Surrogate-model predictions

formula  case  theory  remark  trap level Et − Ev (+3/+2) [eV]
baddeleyite-type HfO2  Fe_{Hf}–I_{O} center  ML-HSE06  shallow levels aren't counted  0.8